Estimates, from a fitted model

For each compound: ML-estimated Debye temperature [K]; ML-estimated highest optical phonon frequency [cm⁻¹]; ML-estimated enthalpy of formation ΔH_f [eV/atom]; ML-estimated melting point [K]
Sr2CuCd2As2S2: 240 271 -1.0 1392
Cr1.99Fe0.05Se3: 280 280 -0.70 1401
YbV6Ga6 (P6/mmm, hexagonal): 440 347 -0.36 1579
ZnC2F10: 270 1254 -2.2 319
Na5In4Bi5: 130 162 -0.29 640
Ba2Ca2Bi2O: 200 275 -1.7 1595
KAs2: 190 289 -0.41 908
As2Co2Li: 300 362 -0.40 1198
CeOs2: 190 263 -0.26 2111
Co1.25Ge0.9O0.1: 410 388 -0.27 1305
SnNi3N: 290 543 -0.17 1239
Zr6DySb2 (P-62m, hexagonal): 270 228 -0.69 2096
TaRuP: 390 408 -0.8 2241
Pr4MgRh: 170 203 -0.37 966
Ca2YPS2O12: 450 1261 -2.7 1375
SrTbFe2Si2B6: 630 790 -0.53 1984
Cr2SnN: 370 548 -0.33 1432
Ba2H6Au (Cmce): 230 1778 -0.41 935
Ce0.19La0.81: 140 132 -0.03 1073
Rb23Sn9Au12: 110 163 -0.34 798
GdGa0.89Co0.11Ge: 280 264 -0.73 1418
Y2Co2AlC (Immm, orthorhombic): 380 620 -0.47 1561
NdSiMo: 280 358 -0.57 1857
SnMoPd2: 230 200 -0.29 1518
LuPb2Au4: 130 161 -0.36 1056
GaZn2N: 330 453 -0.12 849
BaSb2Pd2 (P4/mmm, tetragonal): 220 158 -0.8 1477
Ba6Ti5O16 (Cmce): 380 715 -3.4 1796
YbNiAl4Ge2: 370 365 -0.53 1353
Rb3Ge2I7: 120 170 -1.0 685
EuAl2Te4: 180 337 -1.0 1288
BaRe2H6CN2O10: 260 2799 -1.4 755